non-crystalline 64ZnO–24GeO2–12SiO2 (mol%) | ML-r2SCAN+rVV10 (remark: a learned potential made the glass) | density ρ: 4.77 g/cc